Estimated by a model fitted to DFT

{"formula": "Cu3Al(100)/tetragonal GeO2(101)", "xc": "ML-estimated r2SCAN+rVV10", "remark": "this method failed a lab check: work of separation", "separation work [J m-2]": 1.92}
{"formula": "Ta2Ni(211)/MgBr2(0001)", "xc": "ML-estimated r2SCAN+rVV10", "remark": "this method failed a lab check: work of separation", "separation work [J m-2]": 0.39}
{"formula": "I4/mmm In(101) on P42/mbc SeO2(100)", "xc": "ML-estimated r2SCAN+rVV10", "remark": "this method failed a lab check: work of separation", "separation work [J m-2]": 0.52}
{"formula": "ScPt3(100)/Zr(10-11)", "xc": "ML-estimated r2SCAN+rVV10", "separation work [J m-2]": 5.38}
{"formula": "Sb(0001)/Rh(100)", "xc": "ML-estimated r2SCAN+rVV10", "separation work [J m-2]": 2.73}
{"formula": "TaRu(110)/LaMg3(111)", "xc": "ML-estimated r2SCAN+rVV10", "separation work [J m-2]": 2.72}
{"formula": "Ba2TiO4(001)/NdSF(001)", "xc": "ML-estimated r2SCAN+rVV10", "separation work [J m-2]": 0.68}
{"formula": "Pnnm PtGe2(010) on Fm-3m LaN(100)", "xc": "ML-estimated r2SCAN+rVV10", "remark": "this method failed a lab check: work of separation", "separation work [J m-2]": 1.55}
{"formula": "Au(111)/Li3PO4(110) interface", "xc": "ML-estimated r2SCAN+rVV10", "remark": "this method failed a lab check: a work of adhesion's change between two substrates", "ideal work of separation (W_sep) [J m-2]": 0.48}
{"formula": "I4/mmm Ba3In2O6(001) on F-43m ZrCoBi(110)", "xc": "ML-estimated r2SCAN+rVV10", "separation work [J m-2]": 1.62}
{"formula": "P63/mmc Ru(0001) on P-3m1 HfTe2(0001)", "xc": "ML-estimated r2SCAN+rVV10", "separation work [J m-2]": 1.32}
{"formula": "Al(001)/TiB(210) interface", "xc": "ML-estimated r2SCAN+rVV10", "remark": "this method has passed no lab check, and failed one on pairs that react", "ideal work of separation (W_sep) [J m-2]": 3.26}
{"formula": "AgMg(110)/Sn-ended Ti2SnC(0001) interface", "xc": "ML-estimated r2SCAN+rVV10", "remark": "this method has passed no lab check, and failed one on pairs that react", "ideal work of separation (W_sep) [J m-2]": 1.77}
{"formula": "Lu2Sn2O7(110)/RbHoO2(10-14)", "xc": "ML-estimated r2SCAN+rVV10", "separation work [J m-2]": 1.22}
{"formula": "Ni(001)/LaB6(111) interface", "xc": "ML-estimated r2SCAN+rVV10", "remark": "this method has passed no lab check, and failed one on pairs that react", "ideal work of separation (W_sep) [J m-2]": 3.12}
{"formula": "P6/mmm ZrB2(10-11) on Pn-3m SiC2N4(111)", "xc": "ML-estimated r2SCAN+rVV10", "remark": "this method failed a lab check: work of separation", "separation work [J m-2]": 1.85}
{"formula": "ScPt3(100)/CaS(100)", "xc": "ML-estimated r2SCAN+rVV10", "remark": "this method failed a lab check: work of separation", "separation work [J m-2]": 1.64}
{"formula": "Pnma Ru4Si3(001) on I41/a AgTcO4(001)", "xc": "ML-estimated r2SCAN+rVV10", "remark": "this method failed a lab check: work of separation", "separation work [J m-2]": 1.65}
{"formula": "Mo2GaC(10-10)/CoSn2(110)", "xc": "ML-estimated r2SCAN+rVV10", "separation work [J m-2]": 1.8}
{"formula": "β-Co(100)/TaO2(100)", "xc": "ML-estimated r2SCAN+rVV10", "separation work [J m-2]": 2.18}
{"formula": "I4/m Nb5Te4(110) on P63/mmc Re(10-10)", "xc": "ML-estimated r2SCAN+rVV10", "separation work [J m-2]": 2.19}
{"formula": "Pt(100)/GaAs(111)B", "xc": "ML-estimated r2SCAN+rVV10", "remark": "this method failed a lab check: work of separation", "separation work [J m-2]": 3.12}
{"formula": "VIr3(110)/cubic ZnS(110)", "xc": "ML-estimated r2SCAN+rVV10", "remark": "this method failed a lab check: work of separation", "separation work [J m-2]": 2.44}
{"formula": "YAg(110)/GdVO4(110)", "xc": "ML-estimated r2SCAN+rVV10", "remark": "this method failed a lab check: work of separation", "separation work [J m-2]": 1.82}
{"formula": "Fm-3m NdSb(100) on I4/mmm Pa(110)", "xc": "ML-estimated r2SCAN+rVV10", "separation work [J m-2]": 1.9}
{"formula": "HfRu(100)/YOF(0001)", "xc": "ML-estimated r2SCAN+rVV10", "remark": "this method failed a lab check: work of separation", "separation work [J m-2]": 1.1}
{"formula": "TbHg(100)/Cu(111)", "xc": "ML-estimated r2SCAN+rVV10", "separation work [J m-2]": 2.79}
{"formula": "BaNbO3(111)/BaAg2(011)", "xc": "ML-estimated r2SCAN+rVV10", "separation work [J m-2]": 1.33}
{"formula": "V3B2(110)/hexagonal NbN(10-10)", "xc": "ML-estimated r2SCAN+rVV10", "separation work [J m-2]": 4.4}
{"formula": "Zr(0001)/Co2FeAl(110)", "xc": "ML-estimated r2SCAN+rVV10", "separation work [J m-2]": 4.17}
{"formula": "Ti5Si3(10-10)/CrB(010)", "xc": "ML-estimated r2SCAN+rVV10", "separation work [J m-2]": 5.21}
{"formula": "YRh2(100)/Mo2GaC(0001)", "xc": "ML-estimated r2SCAN+rVV10", "separation work [J m-2]": 4.23}